Rough figures, taken from calculations and perturbed at random

Calculations on a nearest-neighbor pair of a V_Al vacancy and substitutional Mg on the Al sublattice in theta-Al2O3 (C2/m) with approximate HSE06 (remark: Mg_Al–v_Al(-3) may not be converged; Mg_Al–v_Al can rearrange into a lower defect) yield an energy of the -2/-3 transition above the valence band top of 2.2 eV.